Properties predicted by machine learning for possibly hypothetical materials (not simulated directly):

triclinic Mn₆U₆NaN₁₉ (P1̄, no. 2)
functional: ML-r2SCAN
formation enthalpy: -1.02 eV atom⁻¹

amorphous Nb₀.₆Tm₀.₄O₁.₇/GaSb insulator-semiconductor interface
functional: ML-r2SCAN with hybrid band edges
remark: a learned potential made the glass; this method failed a lab check; 4f levels left out
conduction band offset (barrier for electrons): 1.16 eV

a-SnO₂–Ga₂O₃ (84.4 mol% SnO₂, 15.6 mol% Ga₂O₃)
functional: ML-r2SCAN+rVV10
remark: a learned potential made the glass
formation energy per atom: -1.80 eV atom⁻¹

orthorhombic Nb₂TaNaN₄(100) surface (Pnn2, no. 34)
functional: ML-r2SCAN
E_vac − EF: 2.92 eV

monoclinic UCs₂At₆ (P2₁/c, no. 14)
functional: ML-r2SCAN+U
bulk elastic modulus: 9.0 GPa

tetragonal BeZnLi₄O₄ (I4̄2m, no. 121)
functional: ML-r2SCAN
static dielectric constant: 8.3

a-B₂O₃–Ga₂O₃ (50 mol% B₂O₃, 50 mol% Ga₂O₃)
functional: ML-r2SCAN+rVV10
remark: a learned potential made the glass
formation energy per atom: -2.24 eV atom⁻¹

monoclinic Mo₂O₃ (C2/m, no. 12), neutral O-site vacancy (V_O), O-rich
functional: ML-r2SCAN
defect formation energy: 4.76 eV

MgCo6As3P (Amm2)
functional: ML-r2SCAN
plasma energy: 1.84 eV

hexagonal Rh₃MgB₂ (P6₄22, no. 181), neutral B-site vacancy (V_B), B-rich
functional: ML-r2SCAN
defect formation energy: 1.52 eV

cubic NbCu₃Se₄ (P4̄3m, no. 215)
functional: ML-r2SCAN+rVV10
isotopically pure average lattice thermal conductivity at 300 K (r2SCAN, BTE): 5.7 W/(m K)

orthorhombic CaSeO₄ (Ima2, no. 46), (Ca_Se + Se_Ca) defect complex, charge: 0
functional: ML-r2SCAN
defect formation energy E_form of a closely spaced antisite pair: 5.22 eV